Estimated by a model fitted to DFT

| Crystal | Space group | System | Method | Remark | Result |
|---|---|---|---|---|---|
| HfZrO4 | Pc | Fe on Zr's site next to La on Hf's site, an ordered alloy | ML-HSE06 | - | charge-conserving binding energy for Fe_Zr(-1) + La_Hf(-1) → Fe_Zr–La_Hf(-2) 0.07 eV |
| α-Al2O3 | - | one Sr atom in place of a host Al atom adjacent to a single Co interstitial | ML-predicted HSE06 | shallow levels aren't counted | E(+2/+1) − E_VBM 1.39 eV |
| monoclinic HfO2 | - | single Lu atom replacing Hf and a single Hf vacancy on neighbouring sites | surrogate HSE06 | - | defect-pair binding energy for Lu_Hf(-1) + v_Hf(-2) → Lu_Hf–v_Hf(-3) -0.02 eV |
| Ge | Fd-3m | W(i) in the +3 charge state, diamond-cubic | surrogate r2SCAN | - | activation energy for migration 1.39 eV |
| Si | Fd-3m | +1 state of substitutional Lu on the Si sublattice diffusing with a Si vacancy, diamond-cubic | ML-estimated HSE06 | - | activation energy for migration 2.66 eV |
| wurtzite GaN | P63mc | Sn on Ga's site next to interstitial F | ML-HSE06 | - | pair binding energy for a Fermi level at mid-gap 0.62 eV |
| alpha-quartz SiO2 | P3221 | Si vacancy next to a single Na interstitial | ML-HSE06 | - | fixed-charge binding energy (q = -3) 5.39 eV |
| CaF2 | Fm-3m | germanium migration by the interstitial mechanism, fluorite-type, charge 0 | ML-estimated r2SCAN | - | diffusion barrier 0.75 eV |
| Y3Al5O12 | Ia-3d | vacancy-assisted Se on O sites (with V_O) with charge +2, garnet | ML-predicted r2SCAN | - | long-range migration barrier 2.19 eV |
| zinc-blende GaAs | F-43m | complex of molybdenum at a gallium site and tantalum on the gallium site | ML-estimated HSE06 | - | stabilization energy of the pair in Mo_Ga(+1) + Ta_Ga(+1) → Mo_Ga–Ta_Ga(+2) 0.04 eV |
| TiO2 | I41/amd | interstitial Fe diffusion, anatase, charge 0 | ML-HSE06 | - | migration barrier 0.78 eV |
| rhombohedral LaAlO3 | R-3c | Si on Al's site next to interstitial Cl | ML-predicted HSE06 | - | Fermi-level-dependent binding energy at the conduction band's bottom 0.39 eV |
| alpha-SnO | P4/nmm | Be_Sn-Te_O complex | ML-HSE06 | - | binding energy in the neutral charge state 0.88 eV |
| cubic Y2O3 | Ia-3 | Be in place of one Y atom next to Mn on the Y site | surrogate HSE06 | - | energy released by the reaction Be_Y(+1) + Mn_Y(+1) → Be_Y–Mn_Y(+2) 0.64 eV |
| C | Fd-3m | Mn_C-O_C complex | surrogate HSE06 | shallow levels aren't counted | E(+1/0) − E_VBM 2.33 eV |
| Sc2O3 | Ia-3 | W migration by the interstitial mechanism, bixbyite, charge +1 | ML-estimated r2SCAN | - | energy barrier for diffusion (excluding formation) 2.2 eV |
| 4H-SiC | - | Mg substituting for Si and Hf occupying one C site on neighbouring sites | ML-HSE06 | - | binding energy (positive if they attract) (Hf_C(0) + Mg_Si(-2) → Hf_C–Mg_Si(-2)) 0.3 eV |
| β-Ga2O3 | - | nearest-neighbor pair of lanthanum substituting for gallium and aluminum on the gallium site | ML-HSE06 | - | binding energy (positive if they attract) (between neutral defects) 0.06 eV |
| bixbyite In2O3 | - | Re_In-Li_i complex | ML-predicted HSE06 | shallow levels aren't counted | transition level for +5/+4 relative to the VBM 1.08 eV |
| periclase (MgO) | - | nearest-neighbor pair of Ti in place of one Mg atom and Al at a Mg site | ML-predicted HSE06 | shallow levels aren't counted | +2/+1 ionization level above the VBM 4.51 eV |
| zinc-blende ZnS | - | Sn atom occupying a Zn site next to a Zn_i interstitial | ML-predicted HSE06 | - | binding energy (Fermi level at mid-gap) 0.14 eV |
| hafnon, HfSiO4 | - | 1NN complex of a single Ti atom replacing Hf with Fe at a site normally held by Hf | ML-estimated HSE06 | - | association energy for Fe_Hf(-2) + Ti_Hf(-2) → Fe_Hf–Ti_Hf(-4) -1.12 eV |
| wurtzite AlN | - | Sr at a site normally held by Al immediately neighbouring a vacant N site | surrogate HSE06 | - | complex binding energy for total charge -1 1.77 eV |
| Si2N2O | Cmc21 | interstitial Mn atom with a single S atom replacing N as its nearest neighbour | ML-predicted HSE06 | shallow levels aren't counted | +2/+1 charge-state transition energy above the VBM 2.78 eV |
| baddeleyite (ZrO2) | - | substitutional Al on the Zr site and one Se atom in place of a host O atom side by side | ML-estimated HSE06 | - | neutral binding energy 2.14 eV |
| rutile SnO2 | - | Ca atom occupying a Sn site next to a Cr interstitial | ML-estimated HSE06 | - | pair binding energy for a Fermi level at mid-gap 3.36 eV |
| β-Si3N4 | - | In in place of one Si atom next to a vacant N site | ML-estimated HSE06 | - | equilibrium binding energy at the conduction band's bottom -0.2 eV |
| BN | F-43m | Sr on B's site next to interstitial vanadium (V, which isn't a vacancy) | ML-estimated DFT-HSE06 | shallow levels aren't counted | E(0/−1) - E$_{VBM}$ 5.2 eV |
| SiGe | - | interstitial Cr atom with charge +2, ordered zinc-blende | ML-r2SCAN | - | migration barrier 0.77 eV |
| zinc-blende CdTe | - | Sn atom at an interstitial site, q = +4 | ML-r2SCAN | - | kinetic barrier to long-range diffusion 1.34 eV |
| zinc-blende GaP | F-43m | K occupying one Ga site adjacent to a single Se atom replacing P | ML-HSE06 | - | stabilization energy of the pair in K_Ga(0) + Se_P(+1) → K_Ga–Se_P(+1) 0.5 eV |
| InGaZnO4 | P2/m | Fe occupying one In site and the Ga_Zn substitutional defect side by side, an ordered alloy | estimated HSE06 | - | binding energy (positive if they attract) (Fe_In(-1) + Ga_Zn(+1) → Fe_In–Ga_Zn(0)) 0.42 eV |